Provenance: each value below was estimated by a machine-learned model emulating the named method, and none was calculated or measured. Some random noise has been added.

The table lists the ML-hybrid DFT (HSE06) binding energy (positive if they attract) (between neutral defects) for the Cl_i-N_i associate in ZB InP as 1.69 eV.
The ML-hybrid DFT (HSE06) functional places the complex binding energy (neutral pair from neutral constituents, isolated defects minus complex) for the O–Ta complex (O_Si–Ta_i) in elemental silicon-I at 2.3 eV.
Property: best-site segregation energy; system: fluorine at an interstitial site at the a-Ho₂Si₂O₇/Si(001) interface (remark: an idealized interface; a learned potential made the glass); ML-DFT (r2SCAN) value: -1.95 eV.
If you need the Eb (positive if bound) for neutral pair from neutral constituents for the C–Sn complex (C_i–Sn_Ge) in germanium, ML-hybrid DFT (HSE06) gives -0.1 eV.
Result for the Zr₅Si₃/Si(111) heterointerface hosting interstitial chromium (remark: an idealized interface), ML-DFT (r2SCAN) level, dopant segregation energy (best interface site relative to the semiconductor interior, negative if the interface is preferred): -3.31 eV.
For a system consisting of the RuAl(110)/aluminium diboride-structured YB₂(10-11) junction incorporating 13.7 hydrogen atoms per square nanometre (remark: not checked against measurements), the ML-DFT (r2SCAN) work of separation is 1.5 J/m2.
The predicted work of adhesion (energy per area to part the interface into relaxed surfaces, leaving the impurity where the energy is lower) for the Mo(110)-on-matlockite-structured LaOCl(001) interface carrying 5.9e14 carbon atoms per square centimetre (remark: not checked against measurements), using ML-DFT (r2SCAN), is 0.1 J/m2.
Here the work of separation for Zn(0001) on CrB-structured NbB(111) with sulfur at an areal density of 12.1 nm^-2 between them (remark: this method has passed no lab check, and failed one on pairs that react) is given by ML-r²SCAN+rVV10 as 1.3 J/m2.
Using ML-DFT (r2SCAN), we find that the segregation energy (best interface site versus semiconductor bulk, negative values favour pile-up) for one boron atom in place of a host Si atom placed at the Pb (fcc)-on-Si(111) interface (remark: an idealized interface) is 0.04 eV.
Evaluating the binding energy (positive if bound) for neutral pair from neutral constituents for the Mn$_\text{i}$–O$_\text{i}$ center in diamond-cubic Ge with ML-hybrid DFT (HSE06) gives about 0.8 eV.
The short answer is that the ML-hybrid DFT (HSE06) pairing energy for neutral defects (positive means attraction) for interstitial Sc next to interstitial Ta in α-Al2O3 (R-3c) is 1.2 eV.
Entry for TiAl-terminated antiperovskite-structured Ti₃AlC(001) coated with K(110), with a sheet density of 2.9e14 carbon atoms per cm² at the boundary (remark: not checked against measurements): ML-DFT (r2SCAN) work of separation after relaxation = about 0.5 J/m2.
Note that the ML-DFT (r2SCAN) segregation energy for an interstitial chromium atom placed at the a-Sc₀.₈Y₀.₂O₁.₅-on-Si(001) interface (remark: an idealized interface; a learned potential made the glass) is 0.2 eV.
